Output of a DFT surrogate for materials that may not exist (not calculations).

Calculations on Ca8AuBi5 in No. 82 with ML-r2SCAN+rVV10 yield an elastic tensor component C44 of 15.2 GPa.
With ML-r2SCAN, we obtain for Ba5Fe4 in No. 2 a current spin polarization of 23 %.
With ML-r2SCAN+rVV10, we obtain for K4SnSiSe6 in P1 a valence-band density-of-states effective mass of 5.4 m₀.
With ML-r2SCAN+rVV10 and r2SCAN, we obtain for Tl2PtO2 in No. 108 a conduction-band polaron binding energy of 25 meV.
Calculations on LiGeAl in No. 187 with ML-r2SCAN yield a ρ of 3.40 g/cm3.
With ML-r2SCAN, we obtain for VMoAl in No. 63 a L* value of 79.4.
Calculations on LaMgCo2Si2 in No. 62 with ML-r2SCAN yield an elastic tensor component C66 of 69.7 GPa.
Calculations on a platinum vacancy (Vac_Pt) in VCr2In2PPtS6 in No. 119 (in the growth environment that most promotes this defect) with ML-r2SCAN with HSE06 band edges (remark: further charges may be stable) yield a formation energy at the VBM for charge state 0 of 0.91 eV.
Calculations on ordered Mg0.08Zn0.8Hg0.12S in No. 38 (T = 300 K) with ML-r2SCAN yield a κph of 3.9 W/(m K).
With ML-r2SCAN, we obtain for HfRhPtZn in F-43m an absorption cross section per particle volume (C_abs/V) for a small sphere immersed in water, 400 to 700 nm of 16.9 μm²/μm³.
Calculations on Ti2Ga4C5 in R-3m with ML-r2SCAN yield a reflectivity (650 nm) of 41.6 %.
Calculations on RaFe2Se4 in No. 87 with ML-r2SCAN+rVV10 shifted to the HSE06 gap yield a refractive index along the c axis at 589 nm of 3.52.
With ML-r2SCAN, we obtain for Pd6Pt2Ge in No. 2 a cohesive energy per atom with spin-orbit coupling (SOC) of 4.49 eV per atom.
Calculations on Sr3Y3MgS8 in No. 166 with ML-r2SCAN+rVV10 yield a √⟨v_F²⟩ of 5.77 ×10⁵ m/s.
Calculations on ordered Mg0.5Cd0.5SeO4 in No. 12 with ML-r2SCAN shifted to the HSE06 gap yield a birefringence Δn at long wavelengths of 0.048.
Calculations on C14H26Mo2N3AlF17 in No. 1 with ML-r2SCAN+U+rVV10 yield an electron DOS mass mde of 18.3 m₀.